These calculated values have been blurred a little, so none is exact

- rock salt magnesium oxide, Zn interstitial migration, +2 charge state: approximate r2SCAN migration barrier (in all three dimensions) 1.51 eV
- rhombohedral yttrium oxyfluoride, Ru interstitial migration, +2 charge state: approximate r2SCAN (remark: r2SCAN's barrier changed by +0.42 eV from the smaller supercell to the larger, so it may not be converged in the cell's size; In r2SCAN the search met a form with two or more host atoms on other elements' sites, 3.0 eV under the path's top; If the spin changes on the way, to 2 unpaired electrons, the barrier in r2SCAN could be as low as 4.18 eV; If the spin changes on the way, to 2 unpaired electrons, the barrier in HSE06 could be as low as 4.18 eV) migration barrier (within the (0 0 1) plane) 5 eV
- wurtzite beryllium oxide, Co interstitial migration, +1 charge state, unpaired electrons: 2: approximate r2SCAN migration barrier (within the (0 0 1) plane) 1.09 eV
- TiSi2 in Fddd, Cr migration by the vacancy mechanism, C54, on Ti's site, paired with a vacancy of Ti: approximate r2SCAN migration barrier (along [0 1 1]) 3.93 eV
- NiSi in Pnma, Mg migration by the vacancy mechanism, orthorhombic, on Ni's site, paired with a vacancy of Ni: approximate r2SCAN (remark: 2 of the search's elastic bands or relaxations gave no result, which could hide a lower path) migration barrier (along [0 1 0]) 2.4 eV
- polar orthorhombic hafnia, Hf-vacancy-assisted migration of Hf-site Zr, -4 charge state: approximate r2SCAN (remark: The r2SCAN search in 96 sites also met a path whose top is at only about 2.3 eV) migration barrier (within the (0 1 0) plane) 2.61 eV
- zinc blende boron arsenide, vanadium interstitial migration, +1 charge state, unpaired electrons: 2: approximate r2SCAN migration barrier (in all three dimensions) 3.26 eV
- α-quartz silica, Sb interstitial migration, -1 charge state: approximate r2SCAN (remark: r2SCAN's barrier changed by +0.34 eV from the smaller supercell to the larger, so it may not be converged in the cell's size; The lowest form's or the saddle's largest moves, in the smaller cell and then in HSE06, add up to over 0.8 Å, so HSE06's value is less sure) migration barrier (along [0 0 1]) 1.31 eV
- zircon-type ZrSiO4, Ag interstitial migration, +1 charge state: approximate r2SCAN migration barrier (along [0 0 1]) 0.45 eV
- zinc blende ZnS, In interstitial migration, +1 charge state: approximate r2SCAN migration barrier (in all three dimensions) 0.87 eV
- wurtzite zinc oxide, Zn-vacancy-assisted migration of Zn-site Ni, -2 charge state, unpaired electrons: 2: approximate r2SCAN migration barrier (within the (0 0 1) plane) 1.28 eV
- monoclinic zirconium dioxide, Ni interstitial migration, +2 charge state: approximate r2SCAN (remark: At the highest saddle the closed shell isn't the lowest electronic state; If the spin changes on the way, to 2 unpaired electrons, the barrier in r2SCAN could be as low as 3.06 eV; If the spin changes on the way, to 2 unpaired electrons, the barrier in HSE06 could be as low as 2.79 eV) migration barrier (within the (1 0 0) plane) 3.9 eV
- CaF2 in Fm-3m, Ni migration by the vacancy mechanism, fluorite-type, on Ca's site, paired with a vacancy of Ca, charge -2, unpaired electrons: 2: approximate HSE06 migration barrier (in all three dimensions) 1.74 eV
- InP in F-43m, Si migration by the interstitial mechanism, zinc-blende, charge +2: approximate r2SCAN migration barrier (in all three dimensions) 1.27 eV
- La2O3 in P-3m1, Y migration by the vacancy mechanism, hexagonal, on La's site, paired with a vacancy of La, charge -3: approximate r2SCAN migration barrier (within the (0 0 1) plane) 2.05 eV
- Al2O3 in R-3c, Ni migration by the interstitial mechanism, corundum, charge 0: approximate HSE06 migration barrier (in all three dimensions) 2.09 eV
- wurtzite gallium nitride, Ga-vacancy-assisted migration of Ga-site Si, -2 charge state: approximate r2SCAN migration barrier (within the (0 0 1) plane) 4.04 eV
- In2O3 in Ia-3, Ge migration by the interstitial mechanism, bixbyite, charge +2: approximate r2SCAN migration barrier (in all three dimensions) 0.56 eV
- diamond-cubic silicon, Zn interstitial migration, neutral: approximate HSE06 migration barrier (in all three dimensions) 0.81 eV
- SnO2 in P42/mnm, Pt migration by the interstitial mechanism, rutile, charge +2: approximate HSE06 migration barrier (along [0 0 1]) 1.4 eV
- hcp titanium, Ti-vacancy-assisted migration of Ti-site W: approximate r2SCAN migration barrier (within the (0 0 1) plane) 0.69 eV
- TiO2 in P42/mnm, Sc migration by the vacancy mechanism, rutile, on Ti's site, paired with a vacancy of Ti, charge -5: approximate r2SCAN (remark: The guest and the vacancy have formal charges of one sign, so they may repel, and be kept together only by the definition) migration barrier (in all three dimensions) 1.48 eV
- GaSb in F-43m, Na migration by the interstitial mechanism, zinc-blende, charge +1: approximate r2SCAN migration barrier (in all three dimensions) 0.78 eV
- zinc blende ZnSe, Co interstitial migration, +1 charge state, unpaired electrons: 2: approximate r2SCAN migration barrier (in all three dimensions) 0.04 eV